# ML estimates for real and hypothetical materials

1. ThRu2Ni3(0 1 0) slab in Cmmm, No. 65: ML-r2SCAN meta-GGA r²SCAN ΔE_ads(N) -1.4 eV
2. Ca3In12Co4Bi2Sb12(1 1 0) slab in Cmmm, No. 65: ML-BEEF-vdW, on RPBE's structures energy of adsorption Ead of nitrogen at the BEEF-vdW level 0.5 eV
3. NaAl3Ge(0 0 1) slab in P4/nmm, No. 129: an ML model of the study of adsorption in HSE06 (starting from r2SCAN's structures) HSE06 adsorption energy of H 0.4 eV
4. Cr2Al3(1 1 0) slab in I4/mmm, No. 139: ML-RPBE Ead of H using RPBE -0.2 eV
5. Sc3Te(0 1 0) slab in Cmcm, No. 63: ML-RPBE Ead of N using RPBE -3.4 eV
6. Ba2PtIn(0 1 0) slab in Cm, No. 8: ML-r2SCAN meta-GGA energy of adsorption of NH3 (r²SCAN meta-GGA) -0.7 eV
7. SbZr3 in P-4m2, (110) surface: ML-RPBE Ead of O using RPBE -2.8 eV
8. KAg2In3(11-22) slab in P6/mmm, No. 191: ML-r2SCAN meta-GGA r²SCAN ΔE_ads(C) 4.1 eV
9. Mn3Fe26(01-12) slab in R3m, No. 160: ML-RPBE Ead of H using RPBE -0.6 eV
10. KPt2In in I-42d, (101) surface: ML-RPBE Ead of S using RPBE -1.4 eV
11. Pt2Au2ZrO5(0 0 1) slab in Pm, No. 6: ML-RPBE adsorption energy of OOH calculated with the RPBE functional 3.9 eV
12. GaP3O6(0 1 0) slab in Cmc21, No. 36: an ML model of the study of adsorption in HSE06 (starting from r2SCAN+U's structures) CO adsorption energy (HSE06) -0.3 eV